To the reader: each result here is what a machine-learned model estimates the named functional would give, not a calculation or measurement. Some random noise has been added.

The defect-defect binding energy that ML-HSE06 assigns to the nearest-neighbour configuration of the F_i defect and a single Ti atom replacing Ge in germanium (remark: all defects neutral) is about 1.8 eV.
Next is GeO2(110) (rutile structure) covered first with a sheet density of 3.7e14 N atoms per cm² and then with CuPd(110) (remark: this method failed a lab check: a work of adhesion's change between two substrates), where ML-r2SCAN+rVV10 puts the work of separation after relaxation at 1.16 J/m².
The entry for the In(101)/TaN-ended ε-Fe2N-type Ta2N(-12-11) stack with 2.9 atoms/nm² of H between the layers (remark: this method has passed no lab check, and failed one on pairs that react) records the ML-r2SCAN+rVV10 relaxed separation work (lower of the values for leaving the impurity on the film or on the substrate) as about 2.08 J/m².
Turning to a vacancy whose nearest neighbours include one C and three As in silicon, the ML-HSE06 vacancy-dopant cluster binding energy (amount by which the neutral cluster lies below all its isolated neutral parts) amounts to 5.7 eV.
Note on the Br_Se substitutional defect and an adsorbed Na atom side by side in monolayer WSe2: pair binding energy (neutral charge states, negative if unbound) with ML-HSE06 is about 0.7 eV.
In the ML-r2SCAN description of an interstitial Ag atom at the boundary between Ge(001) and a film of Y5Si3 (Mn5Si3 type) (remark: an idealized interface), the interfacial dopant segregation energy is -3.74 eV.
Our ML-HSE06 estimate of the binding energy for substitutional Ag on the Ge site as a nearest neighbour of Cd at a site normally held by Ge in SiGe, ordered as zinc blende (the real alloy is random) (remark: all defects neutral) is about 0.50 eV.
Q: What is the ML-r2SCAN segregation energy for a substitutional Sn atom at the junction of Cu3Se2 and Si(001) (remark: an idealized interface)? A: -0.4 eV.
The ML-r2SCAN segregation energy per atom (most stable interface position minus a position inside the semiconductor) for an extra C atom between lattice sites at the boundary between SiGe(001) and a film of amorphous Nb0.9Ti0.1O2.45 (remark: an idealized interface; a learned potential made the glass) is -2.4 eV.
For a system consisting of the Pb(001)/LiNbO3(11-20) (lithium niobate structure) boundary decorated with 7.3e14 Zr atoms per square centimetre (remark: this method failed a lab check: a work of adhesion's change between two substrates), the ML-r2SCAN+rVV10 work of separation after relaxation is 1.3 J/m².
